Machine-learning estimates, not calculations

compound	space group	system	method	remark	result
beta-silicon nitride	P63/m	Hf–vacancy defect pair (Hf_Si–Va_Si)	estimated HSE06	-	binding energy E_b (Hf_Si^{0} + Va_Si^{3-} ⇌ (Hf_Si–Va_Si)^{3-}, positive means attraction) 1.29 eV
aluminum nitride	-	Al–Ni defect pair (Al_N–Ni_i)	surrogate HSE06	shallow levels aren't counted	double acceptor level (2-/-) above E_v 4.78 eV
gallium nitride	-	Fe–Ta defect pair (Fe_Ga–Ta_Ga)	estimated HSE06	-	binding energy E_b (Fe_Ga^{-} + Ta_Ga^{+} ⇌ (Fe_Ga–Ta_Ga)^{0}, positive means attraction) 0.92 eV
CuAu-I ordered In0.5Ga0.5As	P-4m2	Ge–Cl defect pair (Ge_In–Cl_i), ordered arrangement of the alloy atoms	estimated HSE06	-	binding energy E_b (E_F at midgap, positive means attraction) 0.32 eV
monoclinic hafnium oxide	P21/c	Mg–Se defect pair (Mg_Hf–Se_O)	ML-predicted HSE06	-	binding energy E_b (E_F at midgap, positive means attraction) 0.82 eV
garnet YAG	-	N_i diffusion, 1+ charge state	ML-estimated HSE06	-	migration barrier 1.48 eV
cubic Y2O3	Ia-3	C on O's site next to a vacancy of O	estimated HSE06	-	binding energy E_b (C_O^{+} + Va_O^{+} ⇌ (C_O–Va_O)^{2+}, positive means attraction) 0.84 eV
3C-SiC	F-43m	B on C's site next to interstitial vanadium (V, which isn't a vacancy)	ML-estimated HSE06	shallow levels aren't counted	double donor level (+/2+) above E_v 1.18 eV